ML estimates for known or invented materials (not calculations)

formula & symmetry & system & functional & remark & result \\
\hline
orthorhombic Ac$_{2}$BiInO$_{7}$ & Imma & - & ML-DFT-r2SCAN & - & effective mass of electrons 0.39 m₀ \\
orthorhombic La$_{10}$ScBi$_{3}$C$_{5}$(0 0 1) surface & Pnma & - & ML-r2SCAN+rVV10 & - & vacuum work function 2.56 eV \\
Pm-3m HfIr3(111) on Pbcn MgTe2O5(001) & - & - & ML-r2SCAN+rVV10 with HSE06 band edges & this method failed a lab check & Schottky barrier to the conduction band 2.03 eV \\
monoclinic TiTa$_{5}$C$_{5}$ & C2/m & - & ML-DFT-PBEsol & - & G-modulus 187 GPa \\
amorphous Pd68Hf32 oxide & - & - & ML-r2SCAN+rVV10 & a learned potential made the glass & Young's modulus E 94 GPa \\
tetragonal CuAlGeS$_{4}$ & I$\bar{4}$ & N on the S site & ML-DFT-HSE06 & further charges may be stable & (0/-1) charge transition level above the VBM 1.15 eV \\
amorphous Sn25Sb33Se27Te15 & - & - & ML-r2SCAN+rVV10 & a learned potential made the glass & Young's modulus E 26.6 GPa \\
Se$_{59}$Si$_{16}$Ge$_{14}$Ga$_{11}$ glass & - & - & ML-r2SCAN+rVV10 & a learned potential made the glass & mass per unit volume 4.09 g/cm³ \\
monoclinic nickel(II) iodate (Ni(IO$_{3}$)$_{2}$) & P2$_{1}$ & - & ML-r2SCAN+U & - & K$_{0}$ 39.0 GPa \\
Cr3W on amorphous HfO2 with 7 O/nm² between them & - & - & ML-DFT-r2SCAN & a learned potential made the glass & unrelaxed W$_{ad}$ 2.88 J/m² \\
SrAuZn2Al & Imm2 & - & ML-DFT-r2SCAN & - & formation enthalpy -0.44 eV per atom \\
Cu16Si3PbS12 & P3m1 & - & ML-DFT-r2SCAN & - & effective mass of electrons 0.48 m₀ \\
cubic ScZrIn$_{3}$ & Pn$\bar{3}$m & - & ML-DFT-r2SCAN & - & formation enthalpy -0.43 eV per atom \\
amorphous SiO2/HfO2 with an oxide layer of 75% Eu and 25% Dy & - & - & ML-DFT-r2SCAN & a learned potential made the glass; this method failed a lab check; the HfO2 is largely crystalline & threshold-voltage change (ΔV$_{TH}$) -0.407 V \\
YSF(10$\bar{1}$0) (P6$_{3}$/mmc)/Ga$_{2}$O$_{3}$(0001) (R$\bar{3}$c) heterostructure & - & - & ML-r2SCAN+rVV10 with HSE06 band edges & - & E$_{v}$(YSF) - E$_{v}$(Ga$_{2}$O$_{3}$) 1.33 eV \\
amorphous Si54Y46 oxynitride with 37% N & - & - & ML-r2SCAN+rVV10 & a learned potential made the glass & ΔE$_{form}$ -2.67 eV per atom \\
In0.1875Al0.8125As0.625Sb0.375/GaAs0.75Sb0.25 on Zn0.4375Mg0.5625S(110) & - & - & ML-HSE06 with spin–orbit coupling & this method failed a lab check & E$_{c}$(GaAs$_{0.75}$Sb$_{0.25}$) - E$_{c}$(In$_{0.1875}$Al$_{0.8125}$As$_{0.625}$Sb$_{0.375}$) 0.26 eV \\
CaAg/GaN(10$\bar{1}$0) Schottky contact & - & - & ML-r2SCAN with HSE06 band edges & this method failed a lab check & Schottky barrier to the conduction band 1.09 eV \\
monoclinic lutetium orthoniobate (LuNbO$_{4}$) & C2/c & (1 1 0)-oriented surface, from the bulk band edges & ML-DFT-HSE06 & - & ionisation energy 6.57 eV \\
cubic RbPdAuGa & F$\bar{4}$3m & - & ML-DFT-r2SCAN & - & plasma energy 5.69 eV \\
cubic Ag$_{6}$AlGe & Pm$\bar{3}$ & - & ML-DFT-r2SCAN & - & ρ(300 K) 13.9 μΩ·cm \\
monoclinic Cd$_{8}$Be$_{3}$O$_{11}$ & Cc & - & ML-r2SCANh & - & formation enthalpy -1.62 eV per atom \\
La5Si2Te & I4/mcm & - & ML-r2SCAN+rVV10 & - & plasma energy 1.86 eV \\
monoclinic PbHf$_{2}$O$_{6}$(0 0 1) surface & C2/m & - & ML-DFT-r2SCAN & - & ionisation energy 6.96 eV \\